Neural-network predictions (not simulated directly):

Mn1 Te5 Zn4 (R3m) / ML-r2SCAN / inverse volume compressibility: 48 GPa
Be7 Sc1 Y1 (R-3m) / ML-r2SCAN / absorptive part ε2 of the complex permittivity for 633 nm light: 16
Sc3RuP2 (Pnma) / ML-r2SCAN / DOS at EF: 0.52 per eV per atom
sodalite-type Ca4Al6O13(100) on a cubic CaO(100) substrate / ML-r²SCAN+rVV10 with HSE06 band edges / conduction-band edge of Ca4Al6O13 above that of CaO: -1.1 eV
cubic YSe(100)/orthorhombic ScGe2(010) interface / ML-r²SCAN+rVV10 / d_min (film–substrate): 2.8 Å
Er6Ni7Ge8Pt (Immm) / ML-r2SCAN (remark: 4f moments left out) / energy advantage of parallel spin alignment over the best alternative arrangement: 0 meV per magnetic atom
Ba2 Ga1 Ge4 Li3 (P-4m2) / ML-r2SCAN / RMS Fermi velocity: 7.1 ×10⁵ m/s
Al8 K7 N1 O15 Sr1 (P-1) / ML-r2SCAN / ΘD: 510 K
O4 Pt1 Sn1 Zn1 (Fd-3m) / ML-r²SCAN shifted to the HSE06 gap / Abbe number: 17
NbCrN contact to ZnS(001) / ML-r²SCAN with HSE06 band edges (remark: this method failed a lab check) / EF − Ev at the interface: 2.2 eV
K1 Rb1 S1 (Pnma) / ML-r²SCAN+rVV10 / vibrational Helmholtz energy A_vib at 50 K: 20 meV atom⁻¹
Si4 Ti4 Y3 Zn2 (P4/m) / ML-r2SCAN / RMS Fermi velocity: 2.2 ×10⁵ m/s